Machine-learning estimates, not calculations

When the BaZrO3(100)/PdP2O6(010) interface is calculated with ML-r2SCAN+rVV10, the work of separation (WoS) is 0.78 J/m2.
When the NiAl(110)/AlP(110) interface is calculated with ML-r2SCAN+rVV10 (remark: this method failed a lab check: work of separation), the work of separation (WoS) is 1.53 J/m2.
When I4/mcm Ta2Si(101) on P63/mmc Nd(0001) is calculated with ML-r2SCAN+rVV10, the work of separation (WoS) is 2.92 J/m2.
We ran ML-r2SCAN+rVV10 on the polar orthorhombic ZrO2(100)/AgYTe2(001) interface and found that its work of separation (WoS) is 0.74 J/m2.
When the CuAu3(111)/LaRu2(111) interface is calculated with ML-r2SCAN+rVV10, the work of separation (WoS) is 2.72 J/m2.
When P6322 Ni3N(0001) on P63/mmc LiO(10-10) is calculated with ML-r2SCAN+rVV10 (remark: this method failed a lab check: work of separation), the work of separation (WoS) is 0.64 J/m2.
When Fmmm Cs2P3(001) on P63mc AlN(10-10) is calculated with ML-r2SCAN+rVV10, the work of separation (WoS) is 0.37 J/m2.
We ran ML-r2SCAN+rVV10 on the Cu3Sn(100)/Ta2N(0001) interface and found that its work of separation (WoS) is 3.72 J/m2.
We ran ML-r2SCAN+rVV10 on the K2S(111)/SrAgP(0001) interface and found that its work of separation (WoS) is 0.81 J/m2.
We ran ML-r2SCAN+rVV10 on the Li(110)/Y2Si2O7(111) interface (remark: this method failed a lab check: a work of adhesion's change between two substrates) and found that its interfacial cleavage energy is 1.28 J/m2.
When the PtTe2(0001)/Hf2S(0001) interface is calculated with ML-r2SCAN+rVV10, the work of separation (WoS) is 2.28 J/m2.
We ran ML-r2SCAN+rVV10 on the Zr5Te6(11-20)/CuAlTe2(110) interface (remark: this method failed a lab check: work of separation) and found that its work of separation (WoS) is 0.83 J/m2.
When the Ni3Ge(110)/Ag(100) interface is calculated with ML-r2SCAN+rVV10, the work of separation (WoS) is 2.75 J/m2.
When the DyH2(110)/Al(100) interface is calculated with ML-r2SCAN+rVV10, the work of separation (WoS) is 1.29 J/m2.
We ran ML-r2SCAN+rVV10 on the Cu2GeTe3(010)/BaPdS2(110) interface (remark: this method failed a lab check: work of separation) and found that its work of separation (WoS) is 0.63 J/m2.
We ran ML-r2SCAN+rVV10 on the YbPd(111)/Na(110) interface and found that its work of separation (WoS) is 1.1 J/m2.
We ran ML-r2SCAN+rVV10 on the TiO(201)/LaMg(110) interface and found that its work of separation (WoS) is 1.97 J/m2.
We ran ML-r2SCAN+rVV10 on the TaRu(110)/LaCd(110) interface and found that its work of separation (WoS) is 2.85 J/m2.
When the PtSn(10-11)/Sr2TiO4(001) interface is calculated with ML-r2SCAN+rVV10 (remark: this method failed a lab check: work of separation), the work of separation (WoS) is 1.15 J/m2.
When the Pd(111)/Hf3Al3C5(0001) interface is calculated with ML-r2SCAN+rVV10, the work of separation (WoS) is 4.57 J/m2.
We ran ML-r2SCAN+rVV10 on the MoP2(021)/PtS(110) interface (remark: this method failed a lab check: work of separation) and found that its work of separation (WoS) is 1.91 J/m2.
We ran ML-r2SCAN+rVV10 on the NbP(001)/Mg2V2O7(001) interface (remark: this method failed a lab check: work of separation) and found that its work of separation (WoS) is 2.45 J/m2.
When the Ta2B(001)/ZrTe3(10-1) interface is calculated with ML-r2SCAN+rVV10, the work of separation (WoS) is 2.64 J/m2.
We ran ML-r2SCAN+rVV10 on Fm-3m Ag(111) on Im-3m Ta(100) and found that its work of separation (WoS) is 2.87 J/m2.
When I4/mcm TiSb2(110) on P21/c MoO2(010) is calculated with ML-r2SCAN+rVV10, the work of separation (WoS) is 2.62 J/m2.
When the Ag(111)/Na2O(111) interface is calculated with ML-r2SCAN+rVV10 (remark: this method failed a lab check: a work of adhesion's change between two substrates), the interfacial cleavage energy is 0.55 J/m2.
When the SrGa4(103)/hexagonal CdS(10-10) interface is calculated with ML-r2SCAN+rVV10 (remark: this method failed a lab check: work of separation), the work of separation (WoS) is 0.88 J/m2.
We ran ML-r2SCAN+rVV10 on the LuS(100)/TaNi2(001) interface and found that its work of separation (WoS) is 2.42 J/m2.
When the TaNi3(010)/Ta(110) interface is calculated with ML-r2SCAN+rVV10, the work of separation (WoS) is 5.38 J/m2.
We ran ML-r2SCAN+rVV10 on the PrCd(111)/ErMg(111) interface and found that its work of separation (WoS) is 2.48 J/m2.
When the Ca2Ge(011)/Sr2GeSe4(100) interface is calculated with ML-r2SCAN+rVV10, the work of separation (WoS) is 1.38 J/m2.
When the InI(010)/AlF3(01-12) interface is calculated with ML-r2SCAN+rVV10, the work of separation (WoS) is 0.2 J/m2.